These calculated values have been blurred a little, so none is exact

monoclinic HfO2, N_O substitution beside substitutional In on the Hf sublattice / approximate HSE06 (remark: the host may rearrange around In_Hf(+1); the host may rearrange around N_O(+6); N_O(+6) may not be converged) / binding energy at E_F = the host's own trapped hole's level 1.3 eV